# Approximate values from a learned model for materials that may not exist (not first-principles results)

rock salt-type BaO(001) with a Cu3Au(111) overlayer | ML-r2SCAN+rVV10 (remark: this method failed a lab check) | work of separation W_sep: 0.83 J m⁻²
Ba2C9Sr4 (C2/m, monoclinic), (001) facet | ML-r2SCAN meta-GGA | DFT-r2SCAN OH adsorption energy: -1.24 eV
Ca3GeO (Pm-3m, cubic) | ML-DFT (PBEsol) | shear modulus: 55 GPa
P2Te3 (P63) | ML-r2SCAN+D4 | shear modulus: 7.6 GPa
BaBiKO6Sn (F-43m, cubic) | ML-r2SCAN+rVV10 | predicted band gap: 0.00 eV
ZnSe (P63mc), (11-20) surface | ML-r2SCAN meta-GGA | valence band maximum below the vacuum level: 6.01 eV
amorphous Mg72Si28 oxide | ML-r2SCAN meta-GGA (remark: a learned potential made the glass) | static dielectric constant ε_0: 8.6
B4OSiTi4 (R3m, rhombohedral) | ML-r2SCAN meta-GGA | electrical resistivity at 300 K: 24.3 μΩ-cm